Throughout this document, values are a machine-learned model's estimates of what the named functional would produce, not calculations or measurements. Some random noise has been added.

At the estimated HSE06 level, the pair binding energy for vanadium substituting for Ga with the Ru_i defect as its nearest neighbour in GaP (remark: all defects neutral) is 1.43 eV.
With exchange and correlation described by estimated HSE06, the pair stabilization energy (energy saved by combining two neutral defects into a neutral complex) for an extra Na atom between lattice sites adjacent to Cr substituting for W in WS2 (P63/mmc) is 1.2 eV.
According to estimated HSE06, the binding energy (cost of moving the two defects far apart, all species neutral) for a defect pair in litharge-type SnO with one Si atom in place of a host Sn atom next to the Cu-on-Sn substitution equals about 0.92 eV.
For reference, the estimated HSE06 pair binding energy for the first-neighbour pair formed by W substituting for B and an extra Zn atom between lattice sites in BN (F-43m) (remark: all defects neutral) is 0.6 eV.
For monolayer WS2 with an adsorbed Cr atom sitting right next to As occupying one W site, the binding energy (cost of moving the two defects far apart, all species neutral) expected from estimated HSE06 is 5.16 eV.
We consider bixbyite Y2O3 with one Mn atom in an interstitial position sitting right next to As at a site normally held by Y, for which the estimated HSE06 binding energy (separated minus paired, all defects neutral) is about 2.7 eV.
In estimated HSE06, the neutral-state binding energy associated with a single Al interstitial paired with C substituting for Te at nearest-neighbour distance in CdTe is 3.1 eV.
This section concerns the S_O substitutional defect next to Sb on the O sublattice in HfZrO4 (remark: all defects neutral), whose defect-defect binding energy in estimated HSE06 is 0.1 eV.
Question: For Bi substituting for As as a nearest neighbour of a vacancy left by a missing As atom in BAs (remark: all defects neutral), what is the defect-pair binding energy in estimated HSE06? Answer: 0.3 eV.
With the estimated HSE06 functional, the pair stabilization energy (energy saved by combining two neutral defects into a neutral complex) for a single Pt interstitial in the first coordination shell of the Al interstitial in GaN works out to 1.86 eV.
In this work, the pair binding energy (energy of the isolated neutral defects minus that of the neutral pair) for a single Cr interstitial paired with Mn at an interstitial site at nearest-neighbour distance in fluorite CaF2 at the estimated HSE06 level is about 1.41 eV.
We report the estimated HSE06 association energy (energy released on pairing, with all species neutral) for zinc-blende ZnTe containing Br substituting for Te and an extra Sc atom between lattice sites as nearest neighbours as 0.00 eV.
For the W interstitial adjacent to Cl substituting for O in La2O3 (P-3m1), we find the estimated HSE06 defect binding energy (pair and separate parts all uncharged, positive means bound) to be 0.20 eV.
For the 1NN complex of interstitial Na with the vanadium-on-Hf substitution in HfO2 (Pca21), estimated HSE06 gives the neutral complex binding energy as 1.45 eV.
The estimated HSE06 neutral binding energy (referenced to the two isolated neutral defects, positive if pairing is favoured) for the nearest-neighbour pair of Ta on the Zn sublattice and Si on the Se sublattice in zinc-blende ZnSe is 3.4 eV.
With exchange and correlation described by estimated HSE06, the binding energy (cost of moving the two defects far apart, all species neutral) for W at an interstitial site paired with one Mo atom in an interstitial position at nearest-neighbour distance in bulk 2H-WSe2 is 3.2 eV.
